Estimated by a model fitted to DFT

We ran ML-r2SCAN+rVV10 on a bcc V(100)/orthorhombic PbCl2(100) junction (remark: this method failed a lab check: work of separation) and found that its work of separation W_sep is 1.54 J/m².
We ran ML-r2SCAN+rVV10 on a cubic Pd3Sn(100)/α-Pt2Si(100) junction and found that its work of separation W_sep is 3.45 J/m².
When a tetragonal FeNi(100)/orthorhombic GdAlO3(100) junction is calculated with ML-r2SCAN+rVV10 (remark: this method failed a lab check: work of separation), the work of separation W_sep is 1.99 J/m².
We ran ML-r2SCAN+rVV10 on a monoclinic ScNbO4(110)/cubic AgBr(100) junction and found that its work of separation W_sep is 0.42 J/m².
We ran ML-r2SCAN+rVV10 on R-3 Mo3Te4(01-12) on Pmn21 AgCd2GaS4(100) (remark: this method failed a lab check: work of separation) and found that its work of separation W_sep is 0.37 J/m².
When a film of AgMg(110) on LaAlO3(10−14) is calculated with ML-r2SCAN+rVV10 (remark: this method failed a lab check: a work of adhesion's change between two substrates), the work of separation W_sep is 1.34 J/m².
When CoAl(110) on CdF2(110) (fluorite structure) is calculated with ML-r2SCAN+rVV10 (remark: this method failed a lab check: a work of adhesion's change between two substrates), the work of separation W_sep is 1.31 J/m².
We ran ML-r2SCAN+rVV10 on a tetragonal PaAs2(001)/cubic KZnF3(100) junction (remark: this method failed a lab check: work of separation) and found that its work of separation W_sep is 1.16 J/m².
We ran ML-r2SCAN+rVV10 on a cubic ScSb(100)/monoclinic Ni3Sn4(100) junction and found that its work of separation W_sep is 1.87 J/m².
We ran ML-r2SCAN+rVV10 on a hexagonal Tm(10-10)/tetragonal WO3(001) junction (remark: this method failed a lab check: work of separation) and found that its work of separation W_sep is 4.11 J/m².
We ran ML-r2SCAN+rVV10 on a cubic Co2MnGa(110)/hexagonal Hf5Si3(10-10) junction and found that its work of separation W_sep is 4.16 J/m².
When a film of Ag(001) on MgB-ended MgB2(10−14) is calculated with ML-r2SCAN+rVV10 (remark: this method has passed no lab check, and failed one on pairs that react), the work of separation W_sep is 1.99 J/m².
When I41md NbP(101) on Pm-3m Ti3InN(110) is calculated with ML-r2SCAN+rVV10, the work of separation W_sep is 4.36 J/m².
We ran ML-r2SCAN+rVV10 on a hexagonal BN(0001)/trigonal B2O3(01-11) junction and found that its work of separation W_sep is 0.29 J/m².
We ran ML-r2SCAN+rVV10 on P-6m2 MoP(10-11) on P63/mmc SrAgP(10-10) (remark: this method failed a lab check: work of separation) and found that its work of separation W_sep is 1.5 J/m².
We ran ML-r2SCAN+rVV10 on Pm-3m TbHg(111) on I-42d ZnCN2(100) (remark: this method failed a lab check: work of separation) and found that its work of separation W_sep is 2.06 J/m².
When a bcc V(100)/cubic LaAlO3(110) junction is calculated with ML-r2SCAN+rVV10 (remark: this method failed a lab check: work of separation), the work of separation W_sep is 1.97 J/m².
When a tetragonal CdSiAs2(110)/tetragonal K2PtCl4(111) junction is calculated with ML-r2SCAN+rVV10, the work of separation W_sep is 0.29 J/m².
When a cubic Co2MnSi(110)/tetragonal Ga2AsP(112) [zincblende (110)] junction is calculated with ML-r2SCAN+rVV10 (remark: this method failed a lab check: work of separation), the work of separation W_sep is 2.24 J/m².
When a tetragonal Ni3P(110)/hexagonal VP(10-10) junction is calculated with ML-r2SCAN+rVV10, the work of separation W_sep is 2.51 J/m².
When a cubic ScSb(100)/orthorhombic AuSn4(010) junction is calculated with ML-r2SCAN+rVV10, the work of separation W_sep is 0.75 J/m².
We ran ML-r2SCAN+rVV10 on a cubic ScPt(110)/CsCl-type SmRh(110) junction and found that its work of separation W_sep is 2.54 J/m².
When Pnma PtGe(101) on I4/mcm Ta2Si(112) is calculated with ML-r2SCAN+rVV10, the work of separation W_sep is 3.52 J/m².
When P63/mmc Tc(0001) on I41/a CaMoO4(101) is calculated with ML-r2SCAN+rVV10 (remark: this method failed a lab check: work of separation), the work of separation W_sep is 0.96 J/m².
When a cubic PdCu3(110)/cubic YNiBi(110) junction is calculated with ML-r2SCAN+rVV10 (remark: this method failed a lab check: work of separation), the work of separation W_sep is 2.67 J/m².
We ran ML-r2SCAN+rVV10 on a hexagonal Be(10-10)/hexagonal TaS2(0001) junction and found that its work of separation W_sep is 1.3 J/m².
We ran ML-r2SCAN+rVV10 on a rhombohedral Sb2Te3(0001)/trigonal SnS2(0001) junction and found that its work of separation W_sep is 0.24 J/m².
We ran ML-r2SCAN+rVV10 on a cubic AuZn(110)/tetragonal AlInP2(100) [zincblende (110)] junction (remark: this method failed a lab check: work of separation) and found that its work of separation W_sep is 1.59 J/m².
When a body-centered tetragonal In(101)/monoclinic Nb2Se(001) junction is calculated with ML-r2SCAN+rVV10, the work of separation W_sep is 1.02 J/m².
We ran ML-r2SCAN+rVV10 on a fcc Pd(111)/tetragonal Zr5Te4(110) junction and found that its work of separation W_sep is 2.53 J/m².
When P63/mmc Zr(10-10) on R3m Sb2TeSe2(0001) is calculated with ML-r2SCAN+rVV10 (remark: this method failed a lab check: work of separation), the work of separation W_sep is 2.7 J/m².
We ran ML-r2SCAN+rVV10 on P21/c Bi2O3(10-1) on I41/a BaMoO4(112) and found that its work of separation W_sep is 0.44 J/m².